Estimates for ideal, clean interfaces

When Pd3Sn(111) [Pm-3m] deposited on Cu3Sn(100) [Pmmn] is calculated with ML-estimated r2SCAN+rVV10, the ideal work of separation is 2.71 J/m².